Approximate values: calculated results with some random noise added.

Estimated grain boundary segregation energy per defect for a Σ9(221) grain boundary in Mo, second form, with S in hole 1 (approximate r²SCAN): -2.8 eV.
For a system consisting of Mg in place of Ga or In at the interface of In0.5Ga0.5As on InP(001) (1.43×10¹⁴ per cm²), the approximate r²SCAN impurity segregation energy (interface minus bulk In0.5Ga0.5As) is about 0.1 eV.
The pairing energy for neutral defects (positive = bound) that approximate HSE assigns to Hf on Si's site next to interstitial K in alpha-quartz SiO2 (P3221) (remark: the host may rearrange around Hf_Si–K_i(0)) is 1.29 eV.
The predicted (+1/0) donor level above the valence band for Li on Ga's site next to interstitial H in β-Ga2O3 (C2/m), using approximate PBE0, is 1.68 eV.
For vacancy-mediated Sn diffusion on the Zr sublattice in monoclinic ZrO2 (P21/c, #14, q = -4), the upper bound on the migration barrier in the (1 0 0) plane at the approximate r²SCAN level of theory is 2.6 eV.
At the approximate HSE level, the pairing energy for (Ge(Y)-N(O))′′ from Ge(Y)′ + N(O)′ (positive = bound) for the Ge–N complex (Ge(Y)–N(O)) in cubic Y2O3 is 0.46 eV.
